Machine-learning estimates, not calculations

estimated r2SCAN predicts that interstitially diffusing Ta in the +1 charge state in HfSiO4 (zircon-type) has a long-range migration barrier of 1.01 eV.
surrogate HSE06 predicts that Mg on Zn moving with a neighbouring V_Zn in charge state -2 in ZnTe (zinc-blende) has a rate-limiting migration barrier of 1.29 eV.
surrogate r2SCAN predicts that interstitial As [0] in SiC (4H) has a diffusion barrier of 1.64 eV.
ML-predicted r2SCAN predicts that Se on O moving with a neighbouring V_O in the 0 charge state in monoclinic ZrO2 has a migration barrier of 2.81 eV.